These calculated values have been blurred a little, so none is exact.

Next is a defect pair of a boron-on-nitrogen antisite defect and magnesium at the boron position (B$_\text{N}$–Mg$_\text{B}$) in h-BN, where approximate DFT (r2SCAN) puts the metastable (−/2−) defect level above the top of the valence band at 4.68 eV.
What does approximate hybrid DFT (HSE06) give for the metastable (3+/2+) defect level below the bottom of the conduction band of Li on Zn's site next to N on O's site in InGaZnO4 (P2/m, an ordered alloy)? about 1.5 eV.
For a defect pair of nitrogen at the oxygen position and a fluorine interstitial defect (N$_\text{O}$–F$_\text{i}$) in low quartz (SiO$_2$) (remark: N_O–F_i can rearrange into a lower defect; F_i can rearrange into a lower defect), the approximate hybrid DFT (HSE06) E$_{bind}$ (> 0 is attractive) for (N$_\text{O}$-F$_\text{i}$) (q = 0) formed from N$_\text{O}$ (q = 0) + F$_\text{i}$ (q = 0) is about 3.0 eV.
With the approximate DFT (r2SCAN) functional, the lowest energy found relative to the nearest-neighbour configuration for defects 4.91 Å apart in charge state 0 for a defect pair of fluorine at the oxygen position and yttrium at the zirconium position (F$_\text{O}$–Y$_\text{Zr}$) in monoclinic ZrO$_2$ works out to 0.27 eV.
Our approximate hybrid DFT (HSE06) estimate of the (−/2−) defect level below the bottom of the conduction band for a defect pair of silicon at the aluminum position and an arsenic monovacancy (Si$_\text{Al}$–V$_\text{As}$) in zincblende AlAs (F-43m) (remark: Si_Al–v_As(-2) can rearrange into a lower defect; Si_Al–v_As can rearrange into a lower defect; at or just beyond a band edge in HSE06) is about 0.4 eV.
For the E$_{bind}$ (> 0 is attractive) for (V$_\text{Ge}$-H$_\text{i}$) (q = +1) formed from V$_\text{Ge}$ (q = 0) + H$_\text{i}$ (q = +1) of a vacancy of Ge next to interstitial H in rutile GeO2 (P42/mnm) (remark: the host may rearrange around v_Ge–H_i(+1); v_Ge–H_i can rearrange into a lower defect; v_Ge(0) can rearrange into a lower defect; the host may rearrange around v_Ge(0); v_Ge can rearrange into a lower defect), approximate hybrid DFT (HSE06) yields about 1.96 eV.
If approximate r²SCAN+rVV10 is used for Fm-3m ErAs(100) on Cmcm Fe3Al2Si4(010), the resulting interfacial work of separation is 0.51 J/m2.
Here the valence band offset E$_v$(WSTe) − E$_v$(Mo$_{0.5}$W$_{0.5}$Te$_2$) for monolayer W$_{0.5}$Mo$_{0.5}$Te$_2$ stacked on monolayer WSTe (remark: this method failed a lab check: barrier for holes) is given by approximate r²SCAN+rVV10 with HSE06 band edges as -0.08 eV.
If approximate DFT (r2SCAN) is used for diffusion of the Al$_\text{Nb}$-V$_\text{Nb}$ complex in bcc Nb (Im-3m), the resulting solute–vacancy pair binding energy (negative = repulsive) is about 0.35 eV.
System: the a-Ti$_{0.50}$(Si,Ge)0.50/Si$_{0.5}$Ge$_{0.5}$ junction with Si replaced by B at site 1 of the amorphous layer (neighbors: 4 Ti + 3 Si, sample 4); functional: approximate HSE06 + SOC; segregation energy with respect to a bulk site: -0.7 eV.
When Be$_\text{i}$ diffusion in zincblende BN (F-43m, 2+ charge state) is treated with approximate hybrid DFT (HSE06), the E$_{mig}$ for 3D diffusion is 2.05 eV.
[approximate DFT (r2SCAN)] The (+/0) defect level above the top of the valence band for a defect pair of beryllium at the gallium position and a hydrogen interstitial defect (Be$_\text{Ga}$–H$_\text{i}$) in beta-Ga$_2$O$_3$ is -0.11 eV.
The approximate DFT (r2SCAN) number for the segregation energy from bulk Al$_{0.25}$Ga$_{0.75}$As of P replacing As at the interface between Al$_{0.25}$Ga$_{0.75}$As and the GaAs(001) substrate (areal density 1.56 × 10¹⁴ cm⁻²) is about 0.0 eV.
